Estimated by a model fitted to DFT

tetragonal ZrO2 (001) covered by rhombohedral NaLuS2 (10-14); ML-estimated r2SCAN+rVV10; work of interfacial separation: 0.8 J/m²
cubic CsBr (110) covered by cubic Mo3Si (110); ML-estimated r2SCAN+rVV10 (remark: this method failed a lab check: work of separation); work of interfacial separation: 0.75 J/m²
Im-3m Cr(111) on Pbcn Mo2C(101); ML-estimated r2SCAN+rVV10; work of interfacial separation: 4.63 J/m²
hexagonal Ti3Se4 (10-10) covered by tetragonal FePt (100); ML-estimated r2SCAN+rVV10; work of interfacial separation: 2.68 J/m²
Au (111)/LiF (001) (rock salt type) stack; ML-estimated r2SCAN+rVV10 (remark: this method failed a lab check: a work of adhesion's change between two substrates); work of separation (WoS): 0.41 J/m²
P63/mmc Zr(10-10) on Pm-3n Mo3Ga(100); ML-estimated r2SCAN+rVV10; work of interfacial separation: 4.88 J/m²
rhombohedral IrF3 (01-12) covered by cubic YB12 (110); ML-estimated r2SCAN+rVV10 (remark: this method failed a lab check: work of separation); work of interfacial separation: 2.47 J/m²
Fm-3m La(100) on I-43d Y2C3(100); ML-estimated r2SCAN+rVV10; work of interfacial separation: 2.29 J/m²